Machine-learning estimates, not calculations

{"compound": "monoclinic HfO2", "space_group": "No. 14", "system": "yttrium–oxygen complex (Y_{Hf}–O_{i})", "method": "ML-estimated HSE06", "remark": "shallow levels aren't counted", "(2+/+) charge transition level above the VBM [eV]": 0.24}
{"compound": "monoclinic ZrO2", "space_group": "P21/c", "system": "Ga on O's site next to Na on Zr's site", "method": "estimated HSE06", "remark": "shallow levels aren't counted", "(0/2-) charge transition level above the VBM [eV]": 3.49}
{"compound": "quartz-type GeO2", "system": "carbon–magnesium complex (C_{O}–Mg_{Ge})", "method": "surrogate HSE06", "remark": "shallow levels aren't counted", "(3+/2+) charge transition level above the VBM [eV]": 1.77}
{"compound": "α-Al2O3", "space_group": "No. 167", "system": "phosphorus–zirconium complex (P_{O}–Zr_{Al})", "method": "ML-HSE06", "remark": "shallow levels aren't counted", "(5+/4+) charge transition level above the VBM [eV]": 0.42}